At the ML-r2SCAN level, SiMo on top of SiO2 (remark: a learned potential made the glass) shows a unrelaxed work of separation of 0.46 J/m².

According to ML-r2SCAN, amorphous Si46Al22Sr22Y10 oxynitride with 34% N (remark: a learned potential made the glass) has an estimated gap with tail states of 3.30 eV.

According to ML-r2SCAN+rVV10, Pt3Sn(111) on Pt2Si(100) (ThH2 structure) (remark: this method failed a lab check) has a work of separation of 3.04 J/m².

According to ML-HSEsol, HgAl3Sb3Se (Pmn21, orthorhombic) (remark: without LO-TO splitting) has a highest zone-center phonon of 367 cm⁻¹.

According to ML-r2SCAN+rVV10 with HSE06 band edges, S incorporated on the Br sublattice in WOBr4 (I4, tetragonal) (remark: further charges may be stable) has a transition level above valence band (0/-1) of 1.15 eV.

According to ML-r2SCAN, the Co2NiO3 (100) surface (Cmc21, orthorhombic) has an ionization energy of 4.67 eV.

According to ML-r2SCAN, the Tb4N2O3 (001) surface (C2/m, monoclinic) (from the bulk band edges) (remark: 4f levels left out) has an ionization energy of 4.70 eV.

According to ML-r2SCAN+rVV10, K5H29I2O24 (P-1, triclinic) has a formation energy of -1.12 eV per atom.